| Compound | Space group | System | Method | Remark | Result |
|---|---|---|---|---|---|
| monoclinic YLaCa$_4$Sr$_2$ | Pm, monoclinic | - | ML-r²SCAN | - | energy of formation 0.05 eV per atom |
| orthorhombic TiDy$_2$S (102) | Pmmn, orthorhombic | - | ML-r2SCAN+rVV10 | - | work function 3.26 eV |
| CsKPbCl6 | P312 | (10-11) surface | ML-r²SCAN | - | surface energy 0.09 J/m² |
| rhombohedral Mg$_2$SeS | R3m, rhombohedral | fluorine-on-sulfur substitution, under the most favorable growth conditions for the defect | ML-r2SCAN+rVV10 with HSE06 band edges | further charges may be stable | formation energy with Fermi level in mid gap 0.75 eV |
| Al$_{0.51}$Si$_{0.49}$O$_{1.205}$N$_{0.36}$ glass | - | - | an ML model of a learned potential | - | density 2.73 g/cm³ |
| junction between AlGaAs (37.5% Al) and ZnCdS (31.25% Zn) on a (110) GaAs substrate | - | - | ML-HSE06 + spin-orbit coupling | this method failed a lab check | hole barrier from the first layer into the second 1.31 eV |
| Sc4IrAl | F-43m | - | ML-r²SCAN | - | predicted band gap 0.00 eV |
| In0.25Al0.0625Ga0.6875As/In0.625Al0.25Ga0.125As0.75Sb0.25 on GaAs(001) | - | - | ML-HSE06 + spin-orbit coupling | this method failed a lab check | electron barrier from the first layer into the second 0.02 eV |
| Os(0001) on Nb2O5(100) (B-type pentoxide structure) | - | - | ML-r2SCAN+rVV10 with HSE06 band edges | - | electron barrier 0.87 eV |
| hexagonal TaB$_2$(10$\bar{1}$1)/low-pressure Mg$_3$BN$_3$(10$\bar{1}$0) stack | - | - | ML-r2SCAN+rVV10 with HSE06 band edges | this method failed a lab check | electron barrier 0.86 eV |
| amorphous Hf74Al15Mg11 oxide | - | - | ML-r2SCAN with HSE06's shift | a learned potential made the glass; this method failed a lab check | predicted Tauc gap 5.58 eV |
| orthorhombic BaSr$_7$La$_8$Ag$_{16}$Ge$_{14}$Ir$_2$ | Pmmm, orthorhombic | - | ML-r²SCAN | - | mean linear thermal expansion at 300 K 14.9 ppm/K |